These calculated values have been blurred a little, so none is exact.

Approximate r2SCAN+rVV10 with HSE06 band edges puts the barrier height for electrons going from BN to Cu<sub>2</sub>CdSnTe<sub>4</sub> for the stannite-type Cu<sub>2</sub>CdSnTe<sub>4</sub>(001)/hexagonal boron nitride (0001) heterojunction at about -3.41 eV.
In approximate r2SCAN+rVV10 with HSE06 band edges, the barrier height for electrons going from MoO<sub>3</sub> to La<sub>2</sub>Hf<sub>2</sub>O<sub>7</sub> associated with the cubic lanthanum hafnate (110)/orthorhombic molybdenum trioxide (100) heterojunction is 4.7 eV.
System: the cubic gallium phosphide (100)/α-Bi<sub>2</sub>Ti<sub>4</sub>O<sub>11</sub>(100) heterojunction; functional: approximate r2SCAN+rVV10 with HSE06 band edges; barrier height for electrons going from Bi<sub>2</sub>Ti<sub>4</sub>O<sub>11</sub> to GaP: 1.18 eV.
The entry for the rhombohedral KHoS<sub>2</sub>(10-14)/cubic lead selenide (110) heterojunction (remark: 4f levels left out) records the approximate r2SCAN+rVV10 with HSE06 band edges barrier height for electrons going from PbSe to KHoS<sub>2</sub> as about 1.5 eV.
Next is the rhombohedral Ba<sub>2</sub>NF(10-14)/cubic platinum diphosphide (100) heterojunction, where approximate r2SCAN+rVV10 with HSE06 band edges puts the barrier height for electrons going from PtP<sub>2</sub> to Ba<sub>2</sub>NF at -0.46 eV.
According to approximate r2SCAN+rVV10 with HSE06 band edges, the barrier height for electrons going from Ga<sub>2</sub>O<sub>3</sub> to CuBr for the cubic copper(I) bromide (110)/monoclinic gallium oxide (100) heterojunction equals about 0.9 eV.
The predicted barrier height for electrons going from Ca<sub>2</sub>SiO<sub>4</sub> to CuAlS<sub>2</sub> for the tetragonal copper aluminum disulfide (101)/orthorhombic dicalcium silicate (010) heterojunction, using approximate r2SCAN+rVV10 with HSE06 band edges, is -0.24 eV.
The table lists the approximate r2SCAN+rVV10 with HSE06 band edges barrier height for electrons going from ZnTe to RbIO<sub>3</sub> for the rhombohedral rubidium iodate (11-20)/cubic zinc telluride (110) heterojunction as -0.95 eV.
The approximate r2SCAN+rVV10 with HSE06 band edges result for the barrier height for electrons going from CsHgF<sub>3</sub> to SrTiO<sub>3</sub> of the cubic strontium titanate (110)/cubic CsHgF<sub>3</sub>(110) heterojunction is about 1.7 eV.
Note that the approximate r2SCAN+rVV10 with HSE06 band edges barrier height for electrons going from La<sub>2</sub>SiO<sub>5</sub> to TiO<sub>2</sub> for the titanium dioxide (100) [P4<sub>2</sub>/mnm]/monoclinic lanthanum oxyorthosilicate (010) heterojunction is -3.26 eV.
